ML-DFT-r2SCAN gives the (111) surface of Ga2CoZn (space group Pnma) a work function of 4.3 eV.
ML-r2SCAN+U predicts that Sn2CrSbO6 (space group P1, triclinic) has a shear modulus of 47 GPa.
ML-r2SCAN with HSE06 band edges predicts that ScCu on Si(111) (remark: this method failed a lab check) has an electron barrier of 0.2 eV.
ML-DFT-HSE06 gives glassy GaMgOxNy (Ga:Mg = 82:18, O:N = 88:12) (remark: a learned potential made the glass) a predicted gap with tail states of 3.6 eV.
ML-DFT-r2SCAN gives a (110)-oriented surface of lutetium orthovanadate (LuVO4) (space group I4_1/amd, tetragonal) (from the bulk band edges) an ionization energy of 8.3 eV.
ML-DFT-r2SCAN predicts that Cs2Li14Pb3O14 (space group Immm) has a mean electron mass of 0.6 m_e.
ML-r2SCAN+rVV10 predicts that bilayer GeSb2 (remark: this method failed a lab check) has a work of separation of 0.35 J/m².
ML-r2SCAN with HSE06's shift predicts that amorphous La50Fe45Ta5 oxide (remark: a learned potential made the glass; this method failed a lab check) has a predicted Tauc gap of 4.4 eV.
ML-DFT-r2SCAN gives CrV/amorphous SiO2 (remark: a learned potential made the glass) a unrelaxed work of separation of 2.2 J/m².
ML-DFT-HSE06 predicts that K4ThO4 (space group C2/m) has a predicted band gap of 2.6 eV.
ML-DFT-r2SCAN gives crystalline Hf3TaN4/amorphous ZrO2, with 7 O/nm² at the interface (remark: a learned potential made the glass; this method failed a lab check) an effective work function of 4.0 eV.
ML-DFT-r2SCAN predicts that a neutral Si-site vacancy in ordered Hf0.25Zr1.75Si (space group P-42_1m, tetragonal) (μ_Si at the Si-rich limit) has a defect formation energy of 3.9 eV.
ML-DFT-HSE06 gives amorphous S83Al17 oxynitride with 5% N (remark: a learned potential made the glass) a predicted gap with tail states of 5.2 eV.
ML-DFT-r2SCAN predicts that a (011)-oriented K2Ni3S4 surface (space group Fddd, orthorhombic) has a surface energy of 0.3 J/m2.
ML-r2SCAN on a learned potential's paths gives Ta_i migration in Ta13W6Pb (space group I4/mmm, tetragonal) (path: the easiest) a migration barrier of 0.5 eV.
ML-DFT-r2SCAN predicts that Sr3Ca6ZnGa2Co (space group P4/mmm, tetragonal) has a shear modulus of 18 GPa.
ML-DFT-r2SCAN predicts that ordered Cd0.5Zn0.5S (space group Pmn2_1, orthorhombic) (temp. 300 K) has an isotopically pure lattice thermal conductivity of 10 W/(m K).
ML-r2SCAN with HSE06 band edges gives a native B interstitial in silver metaborate (AgBO2) (space group R-3m, rhombohedral) (remark: further charges may be stable) a transition level above valence band (+1/0) of 2.1 eV.
ML-DFT-r2SCAN predicts that the (112) surface of KAg4Se3 (space group P4/mmm) has a surface energy of 0.3 J/m2.
ML-r2SCAN+rVV10 predicts that a Ni (111) contact to WSSe monolayer (S side down) has a unrelaxed work of separation of 1.3 J/m².
ML-DFT-HSE06 gives the (0001) surface of AcH3 (space group P63/mmc) (from the bulk band edges) an ionization energy of 4.5 eV.
ML-r2SCAN+rVV10 gives a film of Ir (001) on andalusite-structured Al2SiO5 (101) (remark: this method failed a lab check) a work of separation of 1.1 J/m².
ML-DFT-r2SCAN gives Ba8La4TiCo2Cu (space group P4mm, tetragonal) an energy of formation of 0.1 eV/atom.
ML-r2SCAN+U gives PbCoSiO4 (space group P2_1, monoclinic) a predicted band gap of 3.2 eV.
ML-r2SCAN+rVV10 with HSE06 band edges gives an Ag (110) contact to WSSe monolayer (Se side down) (remark: this method failed a lab check) an electron barrier of 0.6 eV.
ML-HSE06 with spin–orbit coupling predicts that InAs0.125P0.875/In0.75Al0.25Sb on InAs(001) (remark: this method failed a lab check) has a hole barrier from the first layer into the second of -1.0 eV.
an ML model of the study of adsorption in HSE06 (starting from r2SCAN's structures) predicts that a (101)-oriented surface of phosphorus pentoxide (P2O5) (space group C2/c, monoclinic) has an adsorption energy of NH3 by HSE06 of -1.4 eV.
ML-DFT-r2SCAN gives C8H9NOS (space group P-1) a bulk modulus of 11 GPa.
ML-DFT-r2SCAN gives the (011) surface of SeO2 (space group P212121) an ionization energy of 7.6 eV.
ML-r2SCAN+rVV10 predicts that La3Al5SiO14 (space group P3, trigonal) has a bulk modulus of 128 GPa.
ML-DFT-r2SCAN gives Na2CuCl4 (space group Pnma, orthorhombic) a hole mass of 9 m_e.
an ML model of a dielectric-dependent hybrid with spin–orbit coupling predicts that the PbZrO3/CaHfO3 heterojunction, strained to Sr0.5Pb0.5Zr0.25Hf0.75O3 (001) (remark: this method failed a lab check) has an electron barrier from the first layer into the second of 2.0 eV.